This document contains no calculations or measurements, only machine-learned estimates of what each named method would give. Some random noise has been added.

For the Mo (110)/Sr-terminated SrZrO₃ (101) boundary decorated with 1.2e15 atoms/cm² of Si (remark: not checked against measurements), the relaxed work of separation (cost per unit area of detaching the film, with the impurity on the more favourable face) expected from ML-predicted r²SCAN is 1.0 J/m2.
Method: ML-predicted HSE06; property: binding energy (neutral defects, positive = bound); structure: a vacancy–Pd defect pair (V_Ge–Pd_i) in α-quartz germanium dioxide (P3_121); value: 7.88 eV.
For a B_i-Ru_i pair in zinc blende Si0.5Ge0.5 (F-43m, ordered arrangement of the alloy atoms), the ML-predicted HSE06 Eb for neutral pair from neutral constituents (positive if bound) is about 2.03 eV.
The value we adopt for the ML-predicted r²SCAN best-site segregation energy of a single P atom replacing Ge in the interfacial region of Sc₃Si₅/Ge (100) (remark: an idealized interface) is about -1.4 eV.
Result for diamond cubic Si (Fd-3m) containing Sc at an interstitial site attached to a single ZnV defect, ML-predicted HSE06 level, interstitial detachment energy (cost of moving the added interstitial far from the cluster, all species neutral): 3.8 eV.
What does ML-predicted HSE06 give for the total binding energy (energy released on assembling the neutral cluster from isolated neutral defects) of a cluster of one N and one Zn substituted next to a vacancy in Si-I? 4.25 eV.
Modelling the interface between TiAl (101) and polar orthorhombic hafnia-type ZrO₂ (210) containing Cl at 2.6 atoms per nm² (remark: not checked against measurements) with ML-predicted r²SCAN, one finds that the relaxed separation work is 0.6 J/m2.
We consider an interface between In and Ge (110) containing N on the Ge sublattice (remark: an idealized interface), for which the ML-predicted r²SCAN solute segregation energy (energy with the dopant at its preferred interface site less that with it in the semiconductor) is -1.6 eV.
If ML-predicted HSE06 is used for the Sb_C–Cu_i complex in 4H-carborundum, the resulting association energy (neutral defects, positive means attraction) is 0.1 eV.
What does ML-predicted HSE06 give for the binding energy E<sub>b</sub> (neutral defects, energy cost of separating the pair) of a complex of a vanadium interstitial and a ruthenium dopant on a lanthanum site in rhombohedral LaAlO<sub>3</sub>? about 5.6 eV.
With exchange and correlation described by ML-predicted HSE06, the Eb (neutral defects, energy released on pairing) for a Zn interstitial defect adjacent to a Nb interstitial defect (Zn_i–Nb_i) in zinc blende SiGe (an ordered alloy) is 1.1 eV.
If you need the interfacial work of separation (both surfaces relaxed, impurity retained by the one that binds it more strongly) for an overlayer of Rh (111) on MgO (110) with Al at a dose of 2.4e14 cm^-2 at the buried interface (remark: this method failed a lab check: a work of adhesion's change between two substrates), ML-predicted r2SCAN+rVV10 gives 2.8 J/m2.
Checked the ML-predicted r2SCAN+rVV10 film-substrate work of separation (including relaxation, with the impurity remaining on the surface where it is more stable) for YOF (0001) coated with V (110), with 1.0e15 C atoms per square centimetre at the boundary (remark: this method failed a lab check: a work of adhesion's change between two substrates) and got about 0.7 J/m2.
